{"compound": "(111)-oriented germania surface", "space_group": "Fd-3m", "method": "ML-r2SCAN", "filled surface states above valence top [eV]": 1.3}
{"compound": "SrLa2O4", "space_group": "Pnma", "system": "(210) surface", "method": "ML-r2SCAN", "filled surface states above valence top [eV]": 0.19}
{"compound": "(1110)-oriented nickel gallate surface", "space_group": "Imma", "method": "ML-r2SCAN", "filled surface states above valence top [eV]": 0.24}
{"compound": "(001)-oriented Nd10Tl7AsSe17 surface", "space_group": "Pnma", "method": "ML-r2SCAN+rVV10", "filled surface states above valence top [eV]": 0.14}
{"compound": "(100)-oriented Ge5H6Bi3CsO7 surface", "space_group": "P2_1/m", "method": "ML-r2SCAN+rVV10", "filled surface states above valence top [eV]": 0.18}
{"compound": "Ba2InTaO6", "space_group": "P21/c", "system": "(10-1) surface", "method": "ML-r2SCAN", "filled surface states above valence top [eV]": 0.54}
{"compound": "(210)-oriented CaCd4O5 surface", "space_group": "I4/m", "method": "ML-r2SCAN", "filled surface states above valence top [eV]": 0.23}
{"compound": "Mg2CdO3", "space_group": "Fdd2", "system": "(132) surface", "method": "ML-r2SCAN", "filled surface states above valence top [eV]": 0.30}
{"compound": "(111)-oriented La2MgPdO6 surface", "space_group": "P2_1/c", "method": "ML-r2SCAN", "filled surface states above valence top [eV]": 0.34}
{"compound": "(10-11)-oriented molybdenum(VI) oxide surface", "space_group": "R-3c", "method": "ML-r2SCAN", "filled surface states above valence top [eV]": 0.27}
{"compound": "CaOsO2(CO3)", "space_group": "Pmn2_1", "system": "(110) surface", "method": "ML-r2SCAN", "filled surface states above valence top [eV]": 0.30}
{"compound": "(311)-oriented antifluorite dicalcium silicide surface", "method": "ML-r2SCAN", "filled surface states above valence top [eV]": 0.17}
{"compound": "GdTaO4", "space_group": "C2/c", "system": "(110) surface", "method": "ML-r2SCAN", "filled surface states above valence top [eV]": 0.13}
{"compound": "(110)-oriented copper(II) gallate surface", "space_group": "Imma", "method": "ML-r2SCAN+U", "filled surface states above valence top [eV]": 0.22}
{"compound": "Zn2NiO3", "space_group": "C2/m", "system": "(10-1) surface", "method": "ML-r2SCAN+U", "filled surface states above valence top [eV]": 0.18}
{"compound": "Cs2MgS3", "space_group": "P21/c", "system": "(011) surface", "method": "ML-r2SCAN+rVV10", "filled surface states above valence top [eV]": 0.37}
{"compound": "(10-10)-oriented Ba7Bi2B2Se13 surface", "space_group": "P31c", "method": "ML-r2SCAN+rVV10", "filled surface states above valence top [eV]": 0.39}
{"compound": "SrAsO3F", "space_group": "P21/c", "system": "(010) surface", "method": "ML-r2SCAN", "filled surface states above valence top [eV]": 0.34}
{"compound": "Cu2Sn3O8", "space_group": "C2/m", "system": "(110) surface", "method": "ML-r2SCAN", "filled surface states above valence top [eV]": 0.26}
{"compound": "(0001)-oriented silicon nitride surface", "space_group": "P31c", "method": "ML-r2SCAN", "filled surface states above valence top [eV]": 0.8}
{"compound": "(11-20)-oriented cesium nickel chloride surface", "space_group": "P6_3/mmc", "method": "ML-r2SCAN+U", "filled surface states above valence top [eV]": 0.6}
{"compound": "(111)-oriented bismuthyl nitrate surface", "space_group": "Ibca", "method": "ML-r2SCAN", "filled surface states above valence top [eV]": 0.23}
{"compound": "(0001)-oriented sodium aluminate surface", "space_group": "R-3m", "method": "ML-r2SCAN", "filled surface states above valence top [eV]": 0.24}
{"compound": "BaPa2O6", "space_group": "P-31m", "system": "(2-1-12) surface", "method": "ML-r2SCAN", "filled surface states above valence top [eV]": 0.30}